Estimates for ideal, clean interfaces

ML-predicted r2SCAN+rVV10 gives Y₄C₅(010) (Pbam) on a Rh(100) (Fm-3m) substrate an interfacial work of separation of 4.11 J m-2.

ML-predicted r2SCAN+rVV10 predicts that Mo₂C(111) (Pbcn) on a TiAl(001) (P4/mmm) substrate has an interfacial work of separation of 4.68 J m-2.

ML-predicted r2SCAN+rVV10 predicts that Cu(110) (Fm-3m) on a ScSe(100) (Fm-3m) substrate has an interfacial work of separation of 1.54 J m-2.

ML-predicted r2SCAN+rVV10 predicts that Co(100) (Fm-3m) on a SiTe₂(10-10) (P-3m1) substrate has an interfacial work of separation of 2.63 J m-2.

ML-predicted r2SCAN+rVV10 predicts that I41md NbAs(103) on Pm-3m YbHg(100) has an interfacial work of separation of 2.32 J m-2.

ML-predicted r2SCAN+rVV10 gives Cu(100) (Fm-3m) on a ThTe(111) (Pm-3m) substrate an interfacial work of separation of 2.38 J m-2.

ML-predicted r2SCAN+rVV10 predicts that PdGe(011) (Pnma) on a Ta₂C(01-11) (P-3m1) substrate has an interfacial work of separation of 2.57 J m-2.

ML-predicted r2SCAN+rVV10 gives HfIr₃(100) (Pm-3m) on a SrO₂(001) (I4/mmm) substrate (remark: this method failed a lab check: work of separation) an interfacial work of separation of 4.65 J m-2.

ML-predicted r2SCAN+rVV10 gives TiO2-terminated BaTiO₃(001) covered by Rh(001) (remark: this method failed a lab check: a work of adhesion's change between two substrates) an interfacial work of separation of 1.87 J m-2.

ML-predicted r2SCAN+rVV10 gives YSi₂(11-20) (P6/mmm) on a RbDyS₂(11-20) (R-3m) substrate (remark: this method failed a lab check: work of separation) an interfacial work of separation of 0.82 J m-2.

ML-predicted r2SCAN+rVV10 gives TiIr₃(100) (Pm-3m) on a LaRh₂(100) (Fd-3m) substrate an interfacial work of separation of 4.51 J m-2.

ML-predicted r2SCAN+rVV10 predicts that Cmcm CaAg(111) on I4/mmm TaNi2(001) has an interfacial work of separation of 2.66 J m-2.

ML-predicted r2SCAN+rVV10 gives I41/amd Sn(101) on P63/mmc MoSe2(0001) (remark: this method failed a lab check: work of separation) an interfacial work of separation of 0.42 J m-2.

ML-predicted r2SCAN+rVV10 gives ScSb(100) (Fm-3m) on a MoN(10-10) (P6₃mc) substrate an interfacial work of separation of 1.88 J m-2.

ML-predicted r2SCAN+rVV10 predicts that TaMoN(001) (P4/nmm) on an YSi(010) (Cmcm) substrate has an interfacial work of separation of 1.71 J m-2.

ML-predicted r2SCAN+rVV10 gives SrHg(100) (Pm-3m) on a CaZrO₃(010) (Pnma) substrate (remark: this method failed a lab check: work of separation) an interfacial work of separation of 1.63 J m-2.

ML-predicted r2SCAN+rVV10 gives Ir(111) on Li3PO4(010) (lithiophosphate structure) (remark: this method failed a lab check: a work of adhesion's change between two substrates) an interfacial work of separation of 0.77 J m-2.

ML-predicted r2SCAN+rVV10 gives Nb₂C(0001) covered by AgMg(110) (remark: this method has passed no lab check, and failed one on pairs that react) an interfacial work of separation of 3.21 J m-2.

ML-predicted r2SCAN+rVV10 predicts that Ni₃S₂(10-11) (R32) on a MgAg(100) (Pm-3m) substrate has an interfacial work of separation of 1.76 J m-2.

ML-predicted r2SCAN+rVV10 predicts that InSe(0001) (R3m) on a HfO₂(111) (Fm-3m) substrate has an interfacial work of separation of 0.27 J m-2.

ML-predicted r2SCAN+rVV10 gives PtSb(10-11) (P6₃/mmc) on a Ti₃InN(100) (Pm-3m) substrate an interfacial work of separation of 3.5 J m-2.

ML-predicted r2SCAN+rVV10 predicts that Pd(111) on HfC(001) (rock salt structure) (remark: this method has passed no lab check, and failed one on pairs that react) has an interfacial work of separation of 3.19 J m-2.

ML-predicted r2SCAN+rVV10 gives Hf₃Ge₂(100) (P4/mbm) on a RbTmO₂(10-14) (R-3m) substrate (remark: this method failed a lab check: work of separation) an interfacial work of separation of 1.84 J m-2.

ML-predicted r2SCAN+rVV10 gives ErMg(110) (Pm-3m) on a W₂C(010) (Pbcn) substrate an interfacial work of separation of 3.97 J m-2.

ML-predicted r2SCAN+rVV10 predicts that RuB₂(100) (Pmmn) on a Li₃Sb(111) (Fm-3m) substrate (remark: this method failed a lab check: work of separation) has an interfacial work of separation of 1.67 J m-2.

ML-predicted r2SCAN+rVV10 gives Fe(110) (Im-3m) on a Zr(10-10) (P6₃/mmc) substrate an interfacial work of separation of 4.12 J m-2.

ML-predicted r2SCAN+rVV10 gives W(110) on B-ended MoB2(0001) (rhombohedral MoB2 structure) (remark: this method has passed no lab check, and failed one on pairs that react) an interfacial work of separation of 5.23 J m-2.

ML-predicted r2SCAN+rVV10 predicts that Fm-3m Cu(110) on Fd-3m ZrW2(100) has an interfacial work of separation of 4.2 J m-2.

ML-predicted r2SCAN+rVV10 predicts that Ni₂Si(101) covered by Rh(111) (remark: this method has passed no lab check, and failed one on pairs that react) has an interfacial work of separation of 4.69 J m-2.

ML-predicted r2SCAN+rVV10 predicts that Ti₂O₃(01-12) (R-3c) on a TaSe₃(001) (P2₁/m) substrate has an interfacial work of separation of 1.3 J m-2.

ML-predicted r2SCAN+rVV10 gives Pnma YScO3(001) on P-4m2 InGaP2(112) [zincblende (110)] an interfacial work of separation of 1.52 J m-2.

ML-predicted r2SCAN+rVV10 predicts that Ta₃B₂(110) (P4/mbm) on a Sc₃InN(110) (Pm-3m) substrate has an interfacial work of separation of 3.08 J m-2.